Calculated results with some random noise added

approximate HSE06 hybrid DFT gives the complex formed by Si on the B site and Si on the B site in hexagonal boron nitride a (+1/+2) defect level above the top of the valence band of 2.49 eV. approximate HSE06 hybrid DFT predicts that Cl on S's site next to a vacancy of S in zinc-blende ZnS in F-43m (remark: the host may rearrange around Cl_S–v_S(0)) has a (0/+1) defect level above the top of the valence band of 2.11 eV.